Machine-learning estimates, not calculations

formula & space group & system & method & remark & result \\
\hline
sapphire (aluminium oxide) & - & fluorine-oxygen pair ($\mathrm{F_{i}}$–$\mathrm{O_{i}}$) & surrogate HSE06 & shallow levels aren't counted & transition level ε(2+/+) measured from the VBM 0.15 eV \\
monoclinic HfO2 & P21/c & B on Hf's site next to a vacancy of Hf & ML-predicted HSE06 & shallow levels aren't counted & transition level ε(−/3−) measured from the VBM 2.04 eV \\
gallium mononitride & - & hafnium-vacancy pair ($\mathrm{Hf_{Ga}}$–$\mathrm{V_{Ga}}$) & surrogate HSE06 & shallow levels aren't counted & transition level ε(0/−) measured from the VBM 1.38 eV \\
m-zirconium oxide & - & arsenic-niobium pair ($\mathrm{As_{O}}$–$\mathrm{Nb_{Zr}}$) & ML-predicted HSE06 & shallow levels aren't counted & transition level ε(6+/4+) measured from the VBM 1.63 eV \\